GeH2S2Te (space group Cc, no. 9), (33-1) slab; ML-r2SCAN; surface energy per unit area: 0.19 J m⁻²
ordered Al0.25In0.75S (space group P-6c2, no. 188), S vacancy diffusion, ion charge: 1, path: the easiest; ML-r2SCAN on a learned potential's paths; diffusion barrier: 1.10 eV
film of Ti2Pd3 on diamond (001); ML-r2SCAN; interface energy: 3.34 J m⁻²
Cl3Cr6FeSi9 (space group I41md, no. 109); ML-r2SCAN, from the Fermi surface; average Drude plasma frequency: 1.32 eV
cubic CsPbCl3 (110) with a hexagonal ZnO (11-20) overlayer; ML-r2SCAN+rVV10 (remark: this method failed a lab check); work of separation: 0.66 J m⁻²
Ag4F18Fe2Mo (space group P-1, no. 2); ML-r2SCAN+U; valence-band hole effective mass: 3.23 m_e
a-Sc0.6Zr0.4O1.46N0.16 gate dielectric on Si; ML-r2SCAN with hybrid band edges (remark: a learned potential made the glass; this method failed a lab check); electron barrier from the semiconductor into the insulator: 1.21 eV
I41/a SrAu2O4(100) on I4/mmm TiAl3(001); ML-r2SCAN+rVV10 (remark: this method failed a lab check); work of separation: 5.66 J m⁻²
Ba2Ca2Co3Cu3Zn2 (space group R-3, no. 148), (3-1-21) slab; ML-r2SCAN; workfunction: 2.76 eV
AlI4Tl (space group P21/c, no. 14), (111) slab, from the bulk band edges; ML-r2SCAN+rVV10; ionisation energy: 6.60 eV
tetragonal TaO2 (100)/trigonal SiO2 (10-10) interface; ML-r2SCAN+rVV10 with HSE06 band edges (remark: this method failed a lab check); Ec − EF at the interface: 2.98 eV
Pt (111)/LaOBr (001) (matlockite type) stack; ML-r2SCAN+rVV10 (remark: this method failed a lab check); work of separation: 0.49 J m⁻²
film of Ga on BAs (001); ML-r2SCAN; interface energy: 0.57 J m⁻²
CdGa2O4 (cadmium gallate) (space group Fd-3m, no. 227); ML-r2SCAN+rVV10; average electron effective mass: 0.231 m_e
Mg16InMn12 (space group Cm); ML-r2SCAN; plasma energy ħω_p: 2.27 eV
InxGa1−xAs (x = 0.8125)/Al0.625Ga0.375As0.4375Sb0.5625 interface, (001) orientation, at the in-plane lattice constant of InP; ML-HSE06+SOC (remark: this method failed a lab check); hole barrier from the first layer into the second layer: -0.11 eV